Output of a DFT surrogate for possibly hypothetical materials (not calculations)

Formula	Functional	Hole barrier from the film into the substrate [eV]
MgTe (10-10) deposited on Li2S (111)	ML-r2SCAN+rVV10 with HSE06 band edges	0.68